- amorphous Al80Mo14Si6 oxide: ML-r2SCAN+rVV10 (remark: a learned potential made the glass) Young's modulus 135 GPa
- Hf0.84Zr0.16O1.33N0.44 glass: ML-r2SCAN+rVV10 (remark: a learned potential made the glass) Young's modulus 159 GPa